Q: What does ML-DFT (r2SCAN) give for FeON (C2/m, No. 12) (remark: without LO-TO splitting)?
A: The highest Γ-point phonon frequency is 2406 cm^-1.

Q: What does ML-r2SCAN+rVV10 give for amorphous hafnium germanium scandium oxide (Ge/(Hf+Ge+Sc) = 0.26, Sc/(Hf+Ge+Sc) = 0.04) (remark: a learned potential made the glass)?
A: The formation energy relative to the pure elements is -3.20 eV atom⁻¹.

Task: estimate the ML-r2SCAN+rVV10 result for As10Pd5Se8S12 (Cc, No. 9).
Answer: formation enthalpy -0.21 eV atom⁻¹

Q: What does ML-DFT (r2SCAN) give for the Ti2Pd/Si(111) metal-semiconductor junction?
A: The energy per unit interface area is -0.10 J/m².

Q: What does ML-DFT (r2SCAN) give for Bi3Co4Fe2 (R-3m, No. 166)?
A: The predicted bandgap is 0.00 eV.

Task: estimate the ML-DFT (r2SCAN) result for Sr4H12IrPt (Pc) (at 300 K).
Answer: isotopically pure κ_ph 2.06 W m⁻¹ K⁻¹

Task: estimate the ML-r2SCAN+rVV10 with HSE06 band edges result for Fm-3m La(111) on P4/nmm SnO(001) (remark: this method failed a lab check).
Answer: electron Schottky barrier -0.16 eV

Q: What does ML-DFT (r2SCAN) give for Ni15Ga20In5Sc4Zr6 (P-62m, No. 189)?
A: The formation enthalpy is -0.54 eV atom⁻¹.

Task: estimate the ML-DFT (r2SCAN) result for NiHfSi (P-62m, No. 189).
Answer: bulk modulus 182 GPa

Task: estimate the ML-DFT (r2SCAN) result for KCr3Se4 (P6/mmm).
Answer: formation enthalpy -0.89 eV atom⁻¹

Task: estimate the ML-DFT (r2SCAN) result for C dissolved in Ni at 600 K.
Answer: Gibbs energy of GB segregation -0.81 eV

Task: estimate the ML-r2SCAN with HSE06 band edges result for the TiGa3/SiGe(100) metal-semiconductor junction (remark: this method failed a lab check).
Answer: electron Schottky barrier 0.57 eV

Task: estimate the ML-r2SCAN and HSE06 result for NbRb2F6 (P-3m1, No. 164).
Answer: total (electronic + ionic) dielectric constant 7.1

Q: What does ML-DFT (r2SCAN) give for amorphous Se-Si-Nb-Fe (19 at.% Si, 14 at.% Nb and 14 at.% Fe, balance Se) (remark: a learned potential made the glass)?
A: The mass density ρ_m is 4.56 g/cm3.

Q: What does ML-r2SCAN+rVV10 give for C6H10N20O6 (P-1, No. 2)?
A: The bulk modulus is 21.0 GPa.

Task: estimate the ML-DFT (r2SCAN) result for a pair of Al_La and La_Al antisite defects in Al4La2O9 (Pbam, No. 55) (charge: 0).
Answer: E_f (close antisite pair) 4.74 eV

Q: What does ML-r2SCAN+rVV10 with HSE06 band edges give for Zr5Si3(10-10) (P6_3/mcm)/GeAsSe(001) (Pnna) (remark: this method failed a lab check)?
A: The electron Schottky barrier is 1.36 eV.

Q: What does ML-DFT (r2SCAN) give for TaCu6O8 (I422, No. 97)?
A: The predicted bandgap is 0.00 eV.

Q: What does ML-hybrid DFT (HSE06) give for TiY2O5(011) (Pnma, No. 62) (from the bulk band edges)?
A: The IP is 7.09 eV.

Q: What does ML-r2SCAN+rVV10 give for an YGe(111) (Cmcm)/RbLuO2(0001) (R-3m) stack, coincidence cell 3 (remark: this method failed a lab check)?
A: The ideal work of separation is 0.33 J/m².

Q: What does ML-DFT (r2SCAN) give for the ErPt2/ZnO(0001) metal-semiconductor junction?
A: The energy per unit interface area is -2.28 J/m².

Q: What does ML-DFT (r2SCAN) give for SnZrBa2O6 (Fm-3m, No. 225)?
A: The bulk modulus is 164 GPa.

Q: What does ML-DFT (r2SCAN) give for the (001) surface of Ta8GeCS (P21)?
A: The work function φ is 3.98 eV.

Q: What does ML-r2SCAN+rVV10 with HSE06 band edges give for Ni3Se2(10-11) (R32)/ZrO2(110) (Fm-3m) (remark: this method failed a lab check)?
A: The electron Schottky barrier is 1.96 eV.

Task: estimate the ML-r2SCAN+rVV10 with HSE06 band edges result for CoPt(001) (P4/mmm)/MoS2(0001) (P6_3/mmc) (remark: this method failed a lab check).
Answer: electron Schottky barrier 0.63 eV

Task: estimate the ML-r2SCAN+rVV10 with HSE06 band edges result for Cmcm YGe(001) on R-3 CaSnO3(0001) (remark: this method failed a lab check).
Answer: electron Schottky barrier -0.06 eV

Task: estimate the ML-DFT (r2SCAN) result for the neutral V_Co defect in Al3Co2La3 (C2/m, No. 12) (in the cobalt-rich limit).
Answer: energy of formation 0.52 eV

Task: estimate the ML-DFT (r2SCAN) result for Co15Fe4Ti6Si3 (P4mm, No. 99).
Answer: bulk modulus 202 GPa

Q: What does ML-r2SCAN+rVV10 with HSE06 band edges give for I-42d SiO2(110) on P2/c ScNbO4(010)?
A: The valence band offset of SiO2 with respect to ScNbO4 is -0.56 eV.

Q: What does ML-r2SCAN+U give for HfCoBi2O6 (P2_1/c, No. 14) (300 K)?
A: The isotopically pure κ_ph is 1.65 W m⁻¹ K⁻¹.

Q: What does ML-DFT (r2SCAN) give for Ag5Zn5Ca4 (Pc, No. 7)?
A: The formation enthalpy is -0.26 eV atom⁻¹.

Task: estimate the ML-HSE06+SOC result for an InAsSb (12.5% Sb)/GaAsSb (81.25% Sb) heterostructure (substrate: InAs0.5625P0.4375(001)) (remark: this method failed a lab check).
Answer: valence band offset of InAs0.875Sb0.125 with respect to GaAs0.1875Sb0.8125 -0.31 eV